# Approximate values from a learned model for known or invented materials

formula & space group & case & functional & ionisation energy [eV] \\
\hline
Hf2TiO6 (001) surface & Fddd, No. 70 & - & ML-DFT-r2SCAN & 7.34 \\
PbNi2Nb2O8 (0001) surface & R-3, No. 148 & - & ML-r²SCAN+U & 5.87 \\
SrCa2O3 (0001) surface & P-3m1, No. 164 & - & ML-r²SCAN+rVV10 & 3.24 \\
Cs2Cr4O13 & P21/c & (010) surface & ML-DFT-r2SCAN & 7.42 \\
CuNaO2 & R-3m & (01-12) surface & ML-r²SCAN+U+rVV10 & 5.40 \\
Ca4Zr3TiN8 (011) surface & P212121, No. 19 & - & ML-DFT-r2SCAN & 3.44 \\
Cs2AgNbO4 (103) surface & Fddd, No. 70 & - & ML-DFT-r2SCAN & 4.43 \\
K2NaAc3Po6 (10-17) surface & R-3m, No. 166 & - & ML-r²SCAN+rVV10 & 4.48 \\